Estimated by a model fitted to DFT

bixbyite In2O3, Si on O's site next to interstitial Mn | ML-HSE06 (remark: shallow levels aren't counted) | energy of the +3/+2 transition above the valence band top: 1.55 eV
ZrO2 (space group P42/nmc), migration of interstitial Hf, tetragonal, charge +4 | estimated r2SCAN | rate-limiting migration barrier: 2.18 eV
wurtzite AlN, As on N's site next to C on Al's site | ML-HSE06 | charge-neutral pair binding energy: 2.31 eV
4H-SiC (space group P63mc), 1NN complex of one Si atom in place of a host C atom with substitutional Te on the Si site | estimated HSE06 | binding energy (positive if they attract) (Si_C(0) + Te_Si(0) → Si_C–Te_Si(0)): 0.72 eV
GaN (gallium nitride), pair made of substitutional iron on the gallium site and an interstitial vanadium atom | surrogate DFT-HSE06 (remark: shallow levels aren't counted) | transition level above valence band (+3/+2): 0.39 eV
hexagonal lanthanum sesquioxide, vanadium interstitial defect paired with a phosphorus dopant on a lanthanum site | ML-predicted HSE06 | binding energy Eb (isolated defects minus complex) for (P_La-vanadium_i)^{-2} formed from P_La^{-2} + vanadium_i^{0}: 2.32 eV
ZnTe (space group F-43m), As atom at an interstitial site in the -1 charge state, zinc-blende | ML-predicted HSE06 | activation energy for migration: 0.57 eV
InGaZnO4 (space group P2/m), one Sn atom in place of a host Zn atom and the Ga_Zn substitutional defect side by side, an ordered alloy | surrogate HSE06 (remark: shallow levels aren't counted) | transition level above valence band (+3/+2): 2.67 eV
rutile TiO2, Sr on Ti's site next to interstitial Ni | surrogate HSE06 | reaction energy gain for Sr_Ti(0) + Ni_i(+2) → Sr_Ti–Ni_i(+2): 0.26 eV
α-Al2O3 (space group R-3c), Se occupying one O site and a single Cd atom replacing Al on neighbouring sites | surrogate HSE06 (remark: shallow levels aren't counted) | +3/+2 level below the conduction band minimum: 7.39 eV
diamond cubic Si, interstitial Cl next to interstitial Fe | surrogate HSE06 | energy gain upon Cl_i(0) + Fe_i(0) → Cl_i–Fe_i(0): 0.7 eV
zinc-blende GaAs, Ca on Ga's site next to Se on As's site | ML-predicted HSE06 | pair binding energy (Ca_Ga(-1) + Se_As(+1) → Ca_Ga–Se_As(0)): 0.66 eV
bulk 2H-WSe2, substitutional F on the Se site adjacent to one W atom in place of a host Se atom | ML-HSE06 | pair binding energy (F_Se(+1) + W_Se(0) → F_Se–W_Se(+1)): 0.14 eV
β-Ga2O3, Hf_Ga-Na_Ga complex | ML-estimated HSE06 (remark: shallow levels aren't counted) | transition level for +1/0 relative to the VBM: 0.76 eV
SiGe, ordered as zinc blende (the real alloy is random), F on the Si sublattice paired with the O_Ge substitutional defect at nearest-neighbour distance | surrogate HSE06 (remark: shallow levels aren't counted) | thermodynamic 0/-1 level above the valence band: 0.91 eV
β-Si3N4, Fe_Si substitutional defect in the first coordination shell of substitutional Fe on the Si site | ML-predicted HSE06 | neutral complex dissociation energy: 0.51 eV